Machine-learning estimates for materials that may not exist (not calculations).

Mn9Zn6Cr5Se40 in P2/m
functional: ML-HSE06
estimated energy gap: 0.0 eV

Sc3Mn3VN3O5 in Cmcm
functional: ML-HSE06
estimated energy gap: 1.1 eV